crystal & symmetry & functional & formation energy [eV/atom] \\
\hline
Sr$_{3}$RuSb$_{3}$ & P4mm, #99 & ML-r2SCAN meta-GGA & -0.83 \\
Al$_{4}$V$_{4}$MoW$_{3}$O$_{28}$ & P$\bar{1}$, #2 & ML-r2SCAN meta-GGA & -2.62 \\